ML estimates for materials that may not exist.

amorphous S48Ge27Se15As10 was studied in ML-r²SCAN+rVV10 (remark: a learned potential made the glass), where its mass density ρ_m equals 3.20 g cm⁻³.
Within ML-r²SCAN+rVV10, amorphous ZnO–GeO2–SnO2–In2O3 (60.5 mol% ZnO, 22.6 mol% GeO2, 14.4 mol% SnO2, 2.6 mol% In2O3) (remark: a learned potential made the glass) is found to have a mass density ρ_m of 5.57 g cm⁻³.